| compound | symmetry | case | method | remark | result |
|---|---|---|---|---|---|
| trigonal CaTa2C3 | P-3m1, #164 | neutral V_{C} center, in the carbon-rich limit | ML-r2SCAN | - | E_f 0.2 eV |
| β-In0.5Al0.5GaO3/β-Ga1.5Al0.5O3 heterostructure grown on β-Al0.5Ga1.5O3(001) | - | - | an ML model of a dielectric-dependent hybrid + spin-orbit coupling | this method failed a lab check | valence band discontinuity ΔEv (positive if higher in β-Al0.5In0.5GaO3) 0.3 eV |
| monoclinic ReBiBS3O14 | C2/c, #15 | Ni_{B} center, in the growth regime where the defect forms most readily | ML-r2SCAN with HSE06 band edges | further charges may be stable | defect formation energy E^f for a mid-gap Fermi level 0.2 eV |
| rhombohedral Al2B2Pt | R-3m, #166 | - | ML-r2SCAN, quasi-harmonic to first order | - | αV/3 at 300 K (r2SCAN) 8 10⁻⁶/K |
| HfO2-ZrO2-Bi2O3-Ta2O5 glass (molar ratio 44.3:35.9:12:7.8) | - | - | ML-r2SCAN with HSE06's shift | a learned potential made the glass; this method failed a lab check | estimated Tauc bandgap Eg 4.3 eV |
| In3TaS4 | I-43m | In on Ta's site | ML-HSE06 | further charges may be stable | transition level ε(0/-) measured from the VBM 0.7 eV |
| monoclinic FeH3C4PO4 | Cc, #9 | - | ML-r2SCAN | without LO-TO splitting | top zone-centre optical mode 3184 cm⁻¹ |
| layered perovskite potassium tetrafluoronickelate | - | (301) surface, from the bulk band edges | ML-r2SCAN+U | - | ionisation energy 6.8 eV |
| Ag | Fm-3m | dilute Al solute | ML-r2SCAN | - | ΔH_sol (elemental solute reference) -0.2 eV |
| monoclinic TiSnO3 | P21/m, #11 | Ho_{Ti} center | ML-HSE06 | further charges may be stable; 4f levels left out | transition level ε(+/0) measured from the VBM 0.4 eV |
| single-layer WS2 in contact with Cu(110) | - | - | ML-r2SCAN+rVV10 with HSE06 band edges | this method failed a lab check | electron barrier height 0.6 eV |
| HfW2Se8 | P213 | - | ML-r2SCAN+rVV10 | - | CBM effective mass 1.9 mₑ |